Surrogate-model predictions

[ML-estimated r2SCAN+rVV10] P63/mmc CrSb(0001) on Pm-3n Nb3Ge(111): interface separation energy = 3.1 J/m^2
[ML-estimated r2SCAN+rVV10] tetragonal Mo5Si3(110)/cubic ScAl3(110) stack: interface separation energy = 3.06 J/m^2
[ML-estimated r2SCAN+rVV10] Fm-3m HoS(100) on Fd-3m YNi2(100): interface separation energy = 1.94 J/m^2
[ML-estimated r2SCAN+rVV10] tetragonal Mo2N(101)/α-Al(111) stack: interface separation energy = 4.64 J/m^2
[ML-estimated r2SCAN+rVV10] orthorhombic RuP2(101)/cubic ZnGa2O4(100) stack: interface separation energy = 2.17 J/m^2
[ML-estimated r2SCAN+rVV10] cubic KCl(100)/wurtzite CuI(11-20) stack: interface separation energy = 0.17 J/m^2
[ML-estimated r2SCAN+rVV10] tetragonal MoSi2(001)/cubic ThN(100) stack: interface separation energy = 2.5 J/m^2
[ML-estimated r2SCAN+rVV10] hexagonal Zr(0001)/orthorhombic perovskite YScO3(001) stack (remark: this method failed a lab check: work of separation): interface separation energy = 2.33 J/m^2
[ML-estimated r2SCAN+rVV10] Pm-3m NbRh3(100) on C2/m As2Te3(001) (remark: this method failed a lab check: work of separation): interface separation energy = 3.24 J/m^2
[ML-estimated r2SCAN+rVV10] orthorhombic AgCuS(001)/ε-GaSe(0001) stack: interface separation energy = 0.24 J/m^2
[ML-estimated r2SCAN+rVV10] TiAl3-type NbGa3(001)/cubic ZnAl2O4(100) stack (remark: this method failed a lab check: work of separation): interface separation energy = 1.4 J/m^2
[ML-estimated r2SCAN+rVV10] ReB2(10−10) covered by W(110) (remark: this method has passed no lab check, and failed one on pairs that react): work of interfacial separation per unit area = 5.8 J/m^2
[ML-estimated r2SCAN+rVV10] face-centered cubic Ni(110)/tetragonal V8N(110) stack: interface separation energy = 4.95 J/m^2
[ML-estimated r2SCAN+rVV10] TaN(11-20) [P-6m2]/cubic NbO(100) stack: interface separation energy = 3.71 J/m^2
[ML-estimated r2SCAN+rVV10] orthorhombic NiSi(011)/cubic HoTl(100) stack: interface separation energy = 3.46 J/m^2
[ML-estimated r2SCAN+rVV10] tetragonal Nb21S8(100)/cubic Mo3Ge(100) stack: interface separation energy = 3.88 J/m^2
[ML-estimated r2SCAN+rVV10] Cu3Au-type HfIr3(111)/tetragonal Cu2HgGeS4(103) stack (remark: this method failed a lab check: work of separation): interface separation energy = 2.4 J/m^2
[ML-estimated r2SCAN+rVV10] hexagonal Tb(10-10)/tetragonal KAlF4(001) stack (remark: this method failed a lab check: work of separation): interface separation energy = 0.37 J/m^2
[ML-estimated r2SCAN+rVV10] cubic Laves phase ScNi2(100)/hexagonal Pt2Ge(10-10) stack: interface separation energy = 4.6 J/m^2
[ML-estimated r2SCAN+rVV10] pyrochlore Bi2Ru2O7(110)/cubic TaN(100) stack: interface separation energy = 3.42 J/m^2
[ML-estimated r2SCAN+rVV10] cubic GeTe(110)/cubic pyrochlore Ca2Nb2O7(110) stack: interface separation energy = 0.44 J/m^2
[ML-estimated r2SCAN+rVV10] cubic TaN(100)/cubic SnF3(100) stack (remark: this method failed a lab check: work of separation): interface separation energy = 0.93 J/m^2
[ML-estimated r2SCAN+rVV10] cubic V3Si(111)/cubic BAs(111)B stack (remark: this method failed a lab check: work of separation): interface separation energy = 3.46 J/m^2
[ML-estimated r2SCAN+rVV10] tetragonal TiAl(110)/orthorhombic Cs2S3(110) stack (remark: this method failed a lab check: work of separation): interface separation energy = 0.93 J/m^2
[ML-estimated r2SCAN+rVV10] face-centered cubic Ni(111)/body-centered cubic Na(110) stack: interface separation energy = 1.54 J/m^2
[ML-estimated r2SCAN+rVV10] tetragonal Ba4Sb2O(001)/monoclinic YTaO4(001) stack: interface separation energy = 0.92 J/m^2
[ML-estimated r2SCAN+rVV10] rutile-type IrO2(110)/cubic AlSb(110) stack (remark: this method failed a lab check: work of separation): interface separation energy = 2.19 J/m^2
[ML-estimated r2SCAN+rVV10] α-Co2Si(001)/monoclinic Pt6Si5(001) stack: interface separation energy = 3.62 J/m^2
[ML-estimated r2SCAN+rVV10] cubic LaB6(111)/β-Ta2N(0001) stack: interface separation energy = 4.26 J/m^2
[ML-estimated r2SCAN+rVV10] cubic CsPbF3(100)/cubic Ca3SnO(100) stack: interface separation energy = 0.76 J/m^2
[ML-estimated r2SCAN+rVV10] β-Mn-type Mo3Al2C(110)/cubic V3Si(110) stack: interface separation energy = 5.44 J/m^2
[ML-estimated r2SCAN+rVV10] Pbca HfO2(010) on P21/m ZrS3(001): interface separation energy = 0.29 J/m^2